Surrogate-model predictions

Task: estimate the ML-hybrid DFT (HSE06) result for a pair made of substitutional Nb on the Hf site and a K interstitial in m-hafnium oxide (remark: shallow levels aren't counted).
Answer: (+1/+2) level's depth below the conduction band minimum 2.19 eV